Neural-network predictions (not first-principles results).

* Mg2RhPO6 (R3, no. 146): ML-LDA bulk modulus 208 GPa
* BaSc3S4 (P-31m, no. 162): ML-r2SCAN+rVV10 bulk modulus 87 GPa
* Zr2Cu6Ga5 (P-1, no. 2): ML-r2SCAN bulk modulus 133 GPa
* Sr2PtAu (P4/mmm, no. 123): ML-r2SCAN bulk modulus 51 GPa
* CSc4Zn3 (I4/mmm, no. 139): ML-r2SCAN bulk modulus 92 GPa
* YB12 (R-3, no. 148): ML-PBEsol bulk modulus 213 GPa
* VNi6Sn (P4/mmm, no. 123): ML-r2SCAN bulk modulus 209 GPa
* HfZrC (P31m): ML-r2SCAN bulk modulus 134 GPa
* Mg7Ga5 (C2/m, no. 12): ML-r2SCAN bulk modulus 51 GPa
* Al2P3O9F3 (P63/m, no. 176): ML-r2SCAN bulk modulus 39 GPa
* LaCuIrSi2 (I-4m2, no. 119): ML-r2SCAN bulk modulus 135 GPa
* HfSn2TePb2O8 (C2/c, no. 15): ML-r2SCAN+U bulk modulus 107 GPa